Estimated by a model fitted to DFT

With ML-predicted r2SCAN+rVV10, we obtain for Pnma ThSe2(100) on P42/mnm TiO2(100) a W_sep of 0.42 J/m².
With ML-predicted r2SCAN+rVV10, we obtain for a Pd2B(010)/Nb2GaC(0001) stack a W_sep of 4.38 J/m².
Calculations on a hexagonal YSi2(11-20)/tetragonal PbTiO3(100) stack with ML-predicted r2SCAN+rVV10 (remark: this method failed a lab check: work of separation) yield a W_sep of 1.53 J/m².
Calculations on a Sr2Ta2O7(010)/Sb2S3(100) stack with ML-predicted r2SCAN+rVV10 yield a W_sep of 0.43 J/m².
Calculations on a Zr5Al3C(10-11)/tetragonal PbTiO3(210) stack with ML-predicted r2SCAN+rVV10 (remark: this method failed a lab check: work of separation) yield a W_sep of 2.57 J/m².
With ML-predicted r2SCAN+rVV10, we obtain for an InBi(001)/PrMg(100) stack a W_sep of 1.67 J/m².
With ML-predicted r2SCAN+rVV10, we obtain for a BaSnF6(10-10)/IrF3(10-14) stack a W_sep of 1.09 J/m².
With ML-predicted r2SCAN+rVV10, we obtain for a Pd(110)/CaCd2Sb2(0001) stack (remark: this method failed a lab check: work of separation) a W_sep of 2.68 J/m².